Learned estimates of DFT results for real and hypothetical materials

We ran ML-r2SCAN meta-GGA on Pd₂Re₇Ti₉ [No. 162] and found that its estimated band-gap energy is 0.00 eV. We ran ML-HSE06 + SOC on an InAlP (In content 62.5%)/InAlAs (In content 62.5%) heterostructure on AlP₀.₆₂₅Sb₀.₃₇₅(001) (remark: this method failed a lab check) and found that its barrier height for holes going from In₀.₆₂₅Al₀.₃₇₅P to In₀.₆₂₅Al₀.₃₇₅As is -0.60 eV. When 2L-Mg₂Ga₂Se₅ is calculated with ML-r2SCAN+rVV10 (remark: this method failed a lab check), the separation work is 0.250 J m⁻². When MgBr₂(0001) [P-3m1] on ZnSnP₂(110) [I-42d] is calculated with ML-r2SCAN+rVV10 (remark: this method failed a lab check), the interface separation energy is 0.20 J m⁻². When an Al₃Ir gate on a-Al₂O₃ is calculated with ML-r2SCAN meta-GGA (remark: a learned potential made the glass), the work of adhesion W_ad for rigid separation is 1.78 J m⁻². When the LaPO₄(001)/Sr(111) interface is calculated with ML-r2SCAN+rVV10 (remark: this method failed a lab check), the work of interfacial separation per unit area is 0.84 J m⁻². When the a-Hf₀.₆Si₀.₄O₂/SiGe₃ heterojunction is calculated with ML-r2SCAN with hybrid band edges (remark: a learned potential made the glass; this method failed a lab check), the barrier height for electrons going from SiGe₃ to Hf₀.₆Si₀.₄O₂ is 2.84 eV. When Na3TaSe2Te2 [Fmm2] is calculated with ML-r2SCAN+rVV10, the valence-band hole effective mass is 0.85 m_0. We ran ML-r2SCAN+rVV10 with HSE06 band edges on a film of CdP₂(100) [Pna2₁] on Bi₂GeO₅(100) [Cmc2₁] and found that its barrier height for holes going from CdP₂ to Bi₂GeO₅ is 2.17 eV. We ran ML-r2SCAN meta-GGA on Ta–Ti–Sr–O glass (16.3 at.% Ta, 11.8 at.% Ti, 3.8 at.% Sr and 68.1 at.% O) (remark: a learned potential made the glass) and found that its static dielectric constant ε_0 is 21.6. When ZrTe₂O₆ [No. 4] is calculated with ML-r2SCAN meta-GGA, the electronic contribution to the dielectric constant is 3.89. When RhSrBaO₆ [No. 149] is calculated with ML-r2SCAN meta-GGA (remark: without LO-TO splitting), the highest phonon wavenumber at q = 0 (without LO–TO splitting) is 706 cm⁻¹.